Machine-learning estimates, not calculations

ML-estimated HSE06 predicts that a single C atom replacing N with Sr at a site normally held by Al as its nearest neighbour in wurtzite AlN has a neutral binding energy of 1.25 eV.

ML-estimated HSE06 predicts that a vacancy on the Ga sublattice and Al substituting for Ga side by side in zinc-blende GaAs (F-43m) has a binding energy with pair and constituents neutral of 0.03 eV.

estimated r2SCAN gives Cr migration by the interstitial mechanism in BN (P63/mmc) (hexagonal, charge 0) a long-range migration barrier of 0.24 eV.

surrogate HSE06 gives the Fe interstitial with one Ge atom in place of a host Ga atom as its nearest neighbour in zinc-blende GaP (F-43m) a reaction energy gain for Ge_Ga(+1) + Fe_i(+1) → Ge_Ga–Fe_i(+2) of -0.45 eV.

ML-estimated HSE06 predicts that a C atom at an interstitial site beside a C_Si substitution in β-Si3N4 (remark: shallow levels aren't counted) has a ε(-2/-4) referenced to the valence band edge of 5.19 eV.

ML-HSE06 predicts that the nearest-neighbour pair of P occupying one Si site and substitutional Zn on the Si site in orthorhombic Si2N2O (remark: shallow levels aren't counted) has a -1/-3 transition level relative to the CBM (downward) of 0.71 eV.

ML-HSE06 predicts that a nearest-neighbor pair of Ti replacing an Al atom and a Na atom occupying an Al site in theta-Al2O3 (C2/m) (remark: shallow levels aren't counted) has a transition level below conduction band (-1/-2) of 1.68 eV.

surrogate HSE06 gives a complex of a single Li interstitial and F occupying one O site at nearest-neighbour separation in monoclinic ZrO2 a binding energy (positive if they attract) (Fermi level at the conduction band's bottom) of 0.27 eV.

ML-predicted HSE06 predicts that N at a substitutional site paired with a vanadium interstitial defect in diamond (carbon) (remark: shallow levels aren't counted) has an E(+/0) - E_VBM of 2.96 eV.

surrogate HSE06 predicts that the P_Ge substitutional defect with an interstitial Li atom as its nearest neighbour in germanium has a binding energy of the complex formed via P_Ge(+1) + Li_i(+1) + 2 e⁻ → P_Ge–Li_i(0) of 0.02 eV.

estimated HSE06 predicts that the Ga_B-Mo_B complex in zinc-blende BAs (remark: shallow levels aren't counted) has a transition level above valence band (+2/+1) of 0.51 eV.

ML-estimated HSE06 predicts that interstitial Cu atoms carrying total charge +2 in 4H-SiC has a migration barrier of 1.8 eV.